# Properties predicted by machine learning for materials that may not exist

| Crystal | Space group | Theory | Room-temperature resistivity [μΩ·cm] |
|---|---|---|---|
| LaNi | Pnma | ML-r2SCAN | 80 |
| YAg₂Si₂ | I4/mmm | ML-r2SCAN | 12 |
| SrCa₂TiAu₃ | R3 | ML-PBEsol | 105 |
| EuAuBi | P6₃/mmc | ML-PBEsol | 56 |
| Ba2Sc11SiAs3Se5 | C2/m | ML-r2SCAN | 75 |
| NiSnPd | P-62m | ML-r2SCAN | 14 |
| Y₃Zr₂N₄ | C2/m | ML-PBEsol | 40 |
| YbSm4TmSi2Bi2 | P-62m | ML-r2SCAN | 97 |
| TiZnPt2 | P4/mmm | ML-r2SCAN | 12 |
| ZrFeSb | P21/m | ML-r2SCAN | 94 |
| Sc₄Ga₂S | C2/m | ML-r2SCAN | 81 |
| YMg₄Zr₄ | I4/mmm | ML-r2SCAN | 57 |